compound & symmetry & theory & remark & result \\
\hline
In0.25Ga0.75N/In0.875Ga0.125N on AlN(0001) & - & ML-HSE06 + spin-orbit coupling & this method failed a lab check & CBO (second layer relative to the first layer) -0.67 eV \\
Cs$_{2}$Al$_{2}$VPbF$_{12}$ & I4/mcm & ML-r2SCAN+U and HSE06 & - & static k value 10.9 \\
Cs$_{2}$NaLi$_{12}$AlP$_{6}$ & C2/c & ML-r2SCAN+rVV10 & - & formation enthalpy -0.75 eV per atom \\
NaPaP$_{2}$ & R$\bar{3}$m & ML-rev-vdW-DF2 & - & formation enthalpy -0.88 eV per atom \\
YZr$_{2}$N$_{3}$(010) surface & Immm & ML-r²SCAN & - & workfunction 1.75 eV \\
Sr$_{4}$Co$_{4}$SiGe$_{3}$ & R$\bar{3}$ & ML-r²SCAN & - & plasma energy 1.89 eV \\
a-Zr$_{0.88}$B$_{0.12}$O$_{1.663}$N$_{0.185}$ & - & ML-r2SCAN with HSE06's shift & a learned potential made the glass; this method failed a lab check & predicted E$_{Tauc}$ 4.10 eV \\
SrGa$_{2}$SnO$_{6}$ & R3 & ML-HSE06 & - & electronic contribution to the dielectric constant 3.68 \\